## interface of β-(Al₀.₃₇₅Ga₀.₆₂₅)₂O₃ with β-Al₀.₂₅In₀.₂₅Ga₁.₅O₃, coherently strained to (2̄01)-oriented β-Al₀.₅In₀.₅GaO₃
an ML model of a dielectric-dependent hybrid + SOC results
remark: this method failed a lab check
electron barrier from the first layer into the second: -0.38 eV

## interface of β-Al₀.₅In₀.₂₅Ga₁.₂₅O₃ with β-Al₀.₇₅In₀.₂₅GaO₃, coherently strained to (010)-oriented β-Al₀.₇₅Ga₁.₂₅O₃
an ML model of a dielectric-dependent hybrid + SOC results
remark: this method failed a lab check
electron barrier from the first layer into the second: 0.31 eV

## interface of β-AlIn₀.₂₅Ga₀.₇₅O₃ with β-(Al₀.₇₅Ga₀.₂₅)₂O₃, coherently strained to (010)-oriented β-Ga₂O₃
an ML model of a dielectric-dependent hybrid + SOC results
remark: this method failed a lab check
electron barrier from the first layer into the second: 0.85 eV

## interface of AgTa₀.₅Nb₀.₅O₃ with Ba₀.₅Sr₀.₅GeO₃, coherently strained to (001)-oriented BiGaO₃
an ML model of a dielectric-dependent hybrid + SOC results
remark: this method failed a lab check
electron barrier from the first layer into the second: -1.58 eV

## interface of KTaO₃ with BiGaO₃, coherently strained to (001)-oriented SrTiO₃
an ML model of a dielectric-dependent hybrid + SOC results
remark: this method failed a lab check
electron barrier from the first layer into the second: 0.41 eV

## interface of β-AlIn₀.₂₅Ga₀.₇₅O₃ with β-(Al₀.₇₅Ga₀.₂₅)₂O₃, coherently strained to (010)-oriented β-Sc₂O₃
an ML model of a dielectric-dependent hybrid + SOC results
remark: this method failed a lab check
electron barrier from the first layer into the second: 0.86 eV

## interface of BaSn₀.₅Ti₀.₅O₃ with Ba₀.₅Pb₀.₅Hf₀.₇₅Ti₀.₂₅O₃, coherently strained to (001)-oriented PrScO₃
an ML model of a dielectric-dependent hybrid + SOC results
remark: this method failed a lab check
electron barrier from the first layer into the second: -0.36 eV

## interface of AgSb₀.₅Nb₀.₅O₃ with LaAl₀.₇₅Y₀.₂₅O₃, coherently strained to (001)-oriented PbZr₀.₂₅Sn₀.₇₅O₃
an ML model of a dielectric-dependent hybrid + SOC results
remark: this method failed a lab check
electron barrier from the first layer into the second: 2.49 eV

## interface of Ba₀.₅Pb₀.₅ZrO₃ with CaSnO₃, coherently strained to (001)-oriented AgTa₀.₇₅Nb₀.₂₅O₃
an ML model of a dielectric-dependent hybrid + SOC results
remark: this method failed a lab check
electron barrier from the first layer into the second: -0.39 eV

## interface of Ba₀.₅Sr₀.₅HfO₃ with LaIn₀.₂₅Lu₀.₇₅O₃, coherently strained to (001)-oriented SrHf₀.₇₅Ti₀.₂₅O₃
an ML model of a dielectric-dependent hybrid + SOC results
remark: this method failed a lab check
electron barrier from the first layer into the second: 0.96 eV

## interface of Sr₀.₅Ca₀.₅Zr₀.₇₅Sn₀.₂₅O₃ with Ba₀.₅Sr₀.₅TiO₃, coherently strained to (001)-oriented LaAl₀.₇₅Ga₀.₂₅O₃
an ML model of a dielectric-dependent hybrid + SOC results
remark: this method failed a lab check
electron barrier from the first layer into the second: -2.22 eV

## interface of KTaO₃ with SrGeO₃, coherently strained to (001)-oriented SrZr₀.₂₅Ti₀.₇₅O₃
an ML model of a dielectric-dependent hybrid + SOC results
remark: this method failed a lab check
electron barrier from the first layer into the second: -1.36 eV

## interface of LaAl₀.₇₅Ga₀.₂₅O₃ with Na₀.₅Ag₀.₅TaO₃, coherently strained to (001)-oriented La₀.₅Y₀.₅AlO₃
an ML model of a dielectric-dependent hybrid + SOC results
remark: this method failed a lab check
electron barrier from the first layer into the second: -1.82 eV

## β-Al0.75In0.5Ga0.75O3/β-Al1.5In0.5O3 on β-Al0.5Ga1.5O3(−201)
an ML model of a dielectric-dependent hybrid + SOC results
remark: this method failed a lab check
electron barrier from the first layer into the second: 0.83 eV

## KTaO3/Ba0.5Sr0.5TiO3 on SrTiO3(001)
an ML model of a dielectric-dependent hybrid + SOC results
remark: this method failed a lab check
electron barrier from the first layer into the second: -0.03 eV

## interface of K₀.₅Ag₀.₅Nb₀.₅Sb₀.₅O₃ with SrZr₀.₂₅Hf₀.₇₅O₃, coherently strained to (001)-oriented SrSnO₃
an ML model of a dielectric-dependent hybrid + SOC results
remark: this method failed a lab check
electron barrier from the first layer into the second: 1.90 eV